The numbers that follow are not calculations or measurements: all are machine-learned estimates of what the specified method would give. Some random noise has been added.

In ML-r2SCAN, the segregation energy per dopant atom associated with substitutional Mg on the Si site where ReSi (relaxed from COD 4124670) meets Si(111) (remark: an idealized interface) is about -3.32 eV.
Going by ML-r2SCAN, the interface segregation energy for a single Mo interstitial at the interface of Si(111) with an overlayer of ErBi (remark: an idealized interface) should be -1.37 eV.
Property: best-site segregation energy; system: S on a host lattice site at an interface site in the In (body-centred tetragonal)/Ge(111) stack (remark: an idealized interface); ML-r2SCAN value: about -2.0 eV.
Result for a single Au interstitial at the junction of ScRh and Si(001) (remark: an idealized interface), ML-r2SCAN level, best-site segregation energy: -2.66 eV.
This section concerns the Ni interstitial at the Si(001) face beneath a layer of Cr3Si (remark: an idealized interface), whose best-site segregation energy (interface minus semiconductor interior) in ML-r2SCAN is -2.0 eV.
For reference, the ML-r2SCAN dopant segregation energy (best interface site relative to the semiconductor interior, negative if the interface is preferred) for an interstitial Al atom at the Si(110) face beneath a layer of NiSi2 (remark: an idealized interface) is about -1.1 eV.
Going by ML-r2SCAN, the interfacial segregation energy for an interstitial H atom at the junction of Hf3Si2 and Si(111) (remark: an idealized interface) should be -1.71 eV.
Question: For the Mg-on-Si substitution at the interface of Si(111) with an overlayer of Y3Ge5 (AlB2 type with ordered vacancies) (remark: an idealized interface), what is the solute segregation energy (energy with the dopant at its preferred interface site less that with it in the semiconductor) in ML-r2SCAN? Answer: -1.7 eV.
Our ML-r2SCAN estimate of the segregation energy (final minus initial energy as the dopant leaves the semiconductor interior for the best interface site) for an extra Ru atom between lattice sites at the interface of TiNi2Ga on Si(001) (remark: an idealized interface) is -2.62 eV.
According to ML-r2SCAN, the best-site segregation energy for Zr2Si on SiGe(110) with substitutional C on the Si site at the interface (remark: an idealized interface) equals -1.82 eV.
In ML-r2SCAN, the segregation energy (minimum dopant energy over interface sites minus its energy within the semiconductor) associated with Rh on Si(001) with Te occupying one Si site at the interface (remark: an idealized interface) is -1.30 eV.
Entry for an interstitial H atom sitting between the V3Ge film and the Si(111) surface (remark: an idealized interface): ML-r2SCAN dopant segregation energy (positive if the dopant prefers the semiconductor interior to every interface site) = about -1.1 eV.
Estimated segregation energy (minimum dopant energy over interface sites minus its energy within the semiconductor) for a substitutional N atom at the interface of V3Pt on Ge(110) (remark: an idealized interface) (ML-r2SCAN): -2.52 eV.
System: the MoSi2/Ge(111) heterointerface hosting Mg on a host lattice site (remark: an idealized interface); functional: ML-r2SCAN; interfacial dopant segregation energy: -1.1 eV.
Turning to an interstitial Mn atom at the interface between ZrGe and Si(111) (remark: an idealized interface), the ML-r2SCAN minimum segregation energy (interface minus semiconductor interior, at the most favourable site) amounts to -2.5 eV.
